Estimated by a model fitted to DFT

ML-HSE06 predicts that an As_O substitution paired with Lu replacing a Hf atom in polar orthorhombic HfO2 has an energy lowering upon pairing, As_O(+3) + Lu_Hf(-1) → As_O–Lu_Hf(+2) of 0.81 eV.